Machine-learning estimates, not calculations

compound & method & remark & interfacial work of separation [J m-2] \\
\hline
N-terminated Ti3AlN (111) (antiperovskite type)–CoAl (110) interface & ML-estimated r2SCAN+rVV10 & this method has passed no lab check, and failed one on pairs that react & 3.22 \\
NiGe (011) (MnP type)–Zn (0001) interface & ML-estimated r2SCAN+rVV10 & this method has passed no lab check, and failed one on pairs that react & 1.57 \\
RbAgO (110) (I4/mmm) with a Ni (100) (Fm-3m) overlayer & ML-estimated r2SCAN+rVV10 & this method failed a lab check: work of separation & 0.76 \\
Rh(111) on RhSi(110) (FeSi structure) & ML-estimated r2SCAN+rVV10 & this method has passed no lab check, and failed one on pairs that react & 4.02 \\
NiAl(110) on MoSi2(101) (molybdenum disilicide structure) & ML-estimated r2SCAN+rVV10 & this method has passed no lab check, and failed one on pairs that react & 3.56 \\
Fm-3m HoTe(100) on Pm-3m KMgF3(100) & ML-estimated r2SCAN+rVV10 & this method failed a lab check: work of separation & 0.5 \\
InP (111)B (F-43m) with a VTc (110) (Pm-3m) overlayer & ML-estimated r2SCAN+rVV10 & this method failed a lab check: work of separation & 3.23 \\
PtGe2 (010) (Pnnm) with a PdCoO2 (0001) (R-3m) overlayer & ML-estimated r2SCAN+rVV10 & - & 3.8 \\
Pnma SrRuO3(010) on P4/nmm PrOCl(001) & ML-estimated r2SCAN+rVV10 & this method failed a lab check: work of separation & 0.89 \\
P63/mmc Cr2AlC(0001) on Immm Li2PdO2(001) & ML-estimated r2SCAN+rVV10 & this method failed a lab check: work of separation & 1.9 \\
KI (110) (Fm-3m) with a MoO2 (001) (P42/mnm) overlayer & ML-estimated r2SCAN+rVV10 & this method failed a lab check: work of separation & 0.53 \\
GeS (001) (Pnma) with a Ni (111) (Fm-3m) overlayer & ML-estimated r2SCAN+rVV10 & this method failed a lab check: work of separation & 2.04 \\